Machine-learning estimates, not calculations

* 4H-SiC, Sr on the Si site paired with a Si vacancy [-2]: ML-predicted r2SCAN migration energy 4.04 eV
* zinc-blende GaAs, Sr_i in the +2 charge state: ML-r2SCAN migration enthalpy 1.43 eV
* hcp Co, O_Co–V_Co pair: surrogate r2SCAN migration enthalpy 0.76 eV
* CdTe in F-43m, cobalt migration by the interstitial mechanism, zinc-blende, charge 0: ML-HSE06 migration energy 0.44 eV
* Ga2O3, +2 state of substitutional Se on the O sublattice diffusing with a O vacancy, β-phase: ML-estimated r2SCAN diffusion barrier 2.29 eV
* Ge, Mn_Ge-V_Ge pair [-2], diamond-cubic: estimated r2SCAN migration barrier 1 eV
* polar orthorhombic HfO2, Pd interstitial carrying total charge +4: surrogate r2SCAN migration enthalpy 2.98 eV
* tetragonal ZrO2, Zn on the Zr site paired with a Zr vacancy in charge state -6: estimated HSE06 hopping barrier for long-range diffusion 2.6 eV
* fluorite-type NiSi2, Mn on the Si site paired with a Si vacancy: ML-r2SCAN long-range migration barrier 1.91 eV
* ZnO in P63mc, migration of interstitial Co, wurtzite, charge 0: ML-estimated r2SCAN long-range migration barrier 0.5 eV
* zinc-blende AlAs, O interstitial, q = 0: ML-estimated HSE06 activation energy for migration 2.28 eV
* Si2N2O, +3 state of the Cl_N-V_N pair, orthorhombic: ML-r2SCAN energy barrier for diffusion (excluding formation) 4.38 eV